Estimated by a model fitted to DFT

According to estimated HSE06, a Mg–Se defect pair (Mg_{Hf}–Se_{O}) in hafnium(IV) oxide (Pca2_1) has a pair binding energy (Fermi energy at the conduction band edge, energy released on pairing) of 0.18 eV.